Estimates, from a fitted model

# ML-estimated volume per atom [Å³]; ML-estimated melting temperature [K]
AgBiRb2Cl6 = 30.5 760
Bi3Hg3Te4Se12Br7 = 29.6 695
Cs3SnPSe7 = 34.5 867
Ca2Sm3Ag2Sb5 = 27.5 1553
Ca2BaSb2 = 38.0 1675
Li3PdHC2F7 (Pbcn, orthorhombic) = 11.63 549
Mo2SrTl2O8 (R-3m, rhombohedral) = 17.10 1250
Nd4O22P5Si4 (C2/m) = 12.35 1558
MoMg2SrN4 = 14.44 1798
Rb2TeSiBe11 = 14.52 1711
Cs0.99Rb0.01AsO3 = 19.91 890
HgNi2In2Ca4O10 = 12.69 1775
Hf0.97Y0.03O1.9 = 11.42 2814
SiAs2O7 (P21/c) = 11.67 1170
Cu2SmBa3O9 = 14.46 1601
EuNbAgO4 (Pbcm) = 14.14 1479